Estimated by a model fitted to DFT

Crystal, Case, Method, Remark, Transition level below conduction band (0/-1) [eV]
4H-SiC, Sn_Si-Co_i complex, surrogate HSE06, shallow levels aren't counted, 0.16